ScZnAsTe in P63mc was studied in ML-DFT (r2SCAN), where its modulus of rigidity (G) equals 32 GPa.
Within ML-hybrid DFT (HSE06), BaGeO5Sr2 in #140 is found to have a predicted band gap E_g of 4.6 eV.
Within ML-DFT (r2SCAN), Ga2IrNi in #63 is found to have a modulus of rigidity (G) of 61 GPa.
F-43m ScNiBi(110) on P4/mmm NbIr(110) was studied in ML-r2SCAN+rVV10 (remark: this method failed a lab check), where its interface separation energy equals 3.4 J/m2.